Surrogate-model predictions

Within ML-estimated HSE06 hybrid DFT, the N–S complex (N_{C}–S_{Si}) in 4H-silicon carbide (remark: shallow levels aren't counted) is found to have a (2+/+) double donor level above the valence band of 0.96 eV. A F interstitial paired with a vanadium interstitial in monoclinic hafnium oxide [P2₁/c, monoclinic] was studied in ML-HSE06 hybrid DFT (remark: shallow levels aren't counted), where its (+/0) donor level above the valence band equals 3.54 eV. Within ML-estimated HSE06 hybrid DFT, Be on Al's site next to P on O's site in α-Al2O3 [R-3c] (remark: shallow levels aren't counted) is found to have a (0/-) acceptor level above the valence band of 3.43 eV. Hf on Ga's site next to Nb on Ga's site in β-Ga2O3 [C2/m] was studied in ML-HSE06 hybrid DFT, where its binding energy E_b for (Hf_{Ga}-Nb_{Ga})• from Hf_{Ga}• + Nb_{Ga}× (positive = bound) equals 0.14 eV. The Te–Y complex (Te_{N}–Y_{Ga}) in wurtzite gallium nitride was studied in ML-HSE06 hybrid DFT (remark: shallow levels aren't counted), where its (2+/+) double donor level above the valence band equals 0.37 eV. Within ML-estimated HSE06 hybrid DFT, the S–Cu complex (S_{Si}–Cuᵢ) in diamond cubic silicon [Fd-3m, cubic] is found to have a binding energy E_b for (S_{Si}-Cuᵢ)• from S_{Si}× + Cuᵢ• (positive = bound) of 0.94 eV. The Al–vacancy complex (Al_{Si}–V_{Si}) in quartz (silica) [P3₂21, trigonal] was studied in surrogate HSE06 hybrid DFT (remark: shallow levels aren't counted), where its (4-/5-) transition level above the valence band equals 6.27 eV. The C–Cu complex (C_{O}–Cu_{Zr}) in monoclinic zirconia was studied in surrogate HSE06 hybrid DFT, where its binding energy E_b for (C_{O}-Cu_{Zr})× from C_{O}•• + Cu_{Zr}′′ (positive = bound) equals 3.96 eV.